In0.125Al0.625Ga0.25N/Ga0.875Al0.125N heterostructure, strained to GaN (10−10) by ML-HSE06 + spin-orbit coupling (remark: this method failed a lab check) => VBO (first layer relative to the second layer) -0.21 eV
Hg0.5625Zn0.4375S/MgS on In0.375Al0.625As(001) by ML-HSE06 + spin-orbit coupling (remark: this method failed a lab check) => VBO (first layer relative to the second layer) 1.27 eV